SrPdO3 [C2/c]
functional: ML-r2SCAN shifted to the HSE06 gap
long-wavelength refractive-index anisotropy: 0.3

TbCrCl6 [P-6m2]
functional: ML-r2SCAN+U+rVV10 shifted to the HSE06 gap
long-wavelength refractive-index anisotropy: 0.07